# Machine-learning estimates for known or invented materials (not first-principles results)

crystal; symmetry; theory; ΔE_f [eV atom⁻¹]
CaY2Al6; P6/mmm; ML-r²SCAN; -0.4
Sc₂Mn₁₂Ge₄Ir₃Pd₄; #115; ML-r²SCAN; -0.4